Estimates, from a fitted model

Columns: ML-estimated incompressibility [GPa]; ML-estimated mean atomic volume [Å³ per atom]; ML-estimated Debye temperature [K]; ML-estimated melting point [K]
RbPF6 (rubidium hexafluorophosphate) is 13, 15.0, 202, 461
La2MgSn0.9Ir0.1O6 is 150, 12.7, 442, 2140
NaO6RbV2 is 31, 15.9, 308, 894
Cd2RhSm is 80, 21, 207, 1250
Sb4Zr3 is 90, 23, 281, 1805
BaAs6 is 26, 27, 190, 948
CsO6Zr2 is 90, 16.3, 352, 1797
AlInO3 is 210, 10.7, 605, 2206
PPt2 is 210, 15.0, 204, 1438
BiF7Si is 29, 13.9, 272, 642
Fe2Hf4N is 180, 15.8, 298, 1971
Pb2Pr2S7 [Fd-3m] is 58, 24, 236, 1313
Hf7Ni3 is 120, 18.4, 187, 1483
Cu4LaSb12 is 69, 25, 241, 977
monoclinic BCd2S6 [P21/c] is 41, 21, 249, 954
Fe2S is 110, 12.9, 369, 1279
V0.47Al0.47O is 190, 9.6, 704, 2194
hexagonal F (elemental fluorine) [P63/mmc] is 3.9, 15.1, 156, 76.5
cubic Ba0.92Ni4Sb4.17Sn7.83 [Im-3] is 80, 23, 263, 1062
Mn2Ge4Pb3W3O21 is 79, 13.4, 307, 1292
Sb2Se5 (antimony(V) selenide) is 21, 28, 166, 684
cubic CdSi2 [Pa-3] is 72, 20, 341, 911
Sr2CuN2O8 is 48, 13.7, 319, 1016
Ti5V4 is 120, 15.9, 291, 1544
Mg0.71Fe0.29O is 160, 9.7, 735, 2227
CoF6GeO6 is 17, 13.9, 256, 393
O6SiTe2 is 40, 13.9, 332, 1076
ClNd4O8P is 110, 15.3, 375, 2106
ClOZr is 41, 18.0, 287, 1363
H8La2Mg is 58, 11.0, 431, 1145
NiSe6Ta2 is 45, 21, 194, 1509
HfTiW2 is 190, 17.5, 285, 2420